ML estimates for materials that may not exist:

With ML-DFT-r2SCAN, we obtain for CuIn2AlF6 [R-3] a m<sub>e</sub>* of 0.6 m_0.

Calculations on MnVGa<sub>4</sub>Pd<sub>16</sub> [No. 87] with ML-DFT-HSE06 yield an estimated energy band gap of 0.0 eV.

Calculations on the TiS<sub>2</sub>–1L SnS interface with ML-r²SCAN+rVV10 yield a work of separation without relaxation of 0.4 J m⁻².

With ML-DFT-r2SCAN, we obtain for a dilute Cu solute in Ta [Im-3m] a solution energy referenced to the solute's elemental chemical potential of 0.7 eV.